# Estimates from a network trained on simulations for real and hypothetical materials

1. amorphous HfSiO<sub>4</sub>/largely disordered Mg<sub>3</sub>Nb interface, interfacial oxygen 7 nm⁻²: ML-DFT-r2SCAN (remark: a learned potential made the glass) unrelaxed work of separation 2.24 J/m²
2. amorphous HfSiO<sub>4</sub>/PtCa interface: ML-DFT-r2SCAN (remark: a learned potential made the glass) unrelaxed work of separation 1.86 J/m²
3. RhSi3 on amorphous HfO2: ML-DFT-r2SCAN (remark: a learned potential made the glass) unrelaxed work of separation 1.96 J/m²
4. amorphous Al<sub>2</sub>O<sub>3</sub>/Pd interface, interfacial oxygen 2 nm⁻²: ML-DFT-r2SCAN (remark: a learned potential made the glass) unrelaxed work of separation 1.44 J/m²
5. amorphous Al<sub>2</sub>O<sub>3</sub>/Ta<sub>3</sub>Mg interface: ML-DFT-r2SCAN (remark: a learned potential made the glass) unrelaxed work of separation 2.03 J/m²
6. amorphous SiO<sub>2</sub>/crystalline PdRe interface: ML-DFT-r2SCAN (remark: a learned potential made the glass) unrelaxed work of separation 0.77 J/m²
7. amorphous ZrO<sub>2</sub>/NiSc interface: ML-DFT-r2SCAN (remark: a learned potential made the glass) unrelaxed work of separation 3.89 J/m²
8. largely disordered AlBa on amorphous ZrO2: ML-DFT-r2SCAN (remark: a learned potential made the glass) unrelaxed work of separation 2.61 J/m²
9. amorphous HfO<sub>2</sub>/BaOs interface, interfacial oxygen 2 nm⁻²: ML-DFT-r2SCAN (remark: a learned potential made the glass) unrelaxed work of separation 2.31 J/m²
10. amorphous Al<sub>2</sub>O<sub>3</sub>/crystalline IrMo interface: ML-DFT-r2SCAN (remark: a learned potential made the glass) unrelaxed work of separation 2.37 J/m²
11. amorphous Al<sub>2</sub>O<sub>3</sub>/Hf<sub>3</sub>Ba interface: ML-DFT-r2SCAN (remark: a learned potential made the glass) unrelaxed work of separation 2.21 J/m²
12. amorphous SiO<sub>2</sub>/AlPd interface: ML-DFT-r2SCAN (remark: a learned potential made the glass) unrelaxed work of separation 0.47 J/m²